ML-r2SCAN+rVV10 predicts that Rb3K3Bi2 in Ama2, No. 40 has an electron effective mass of 0.124 m0.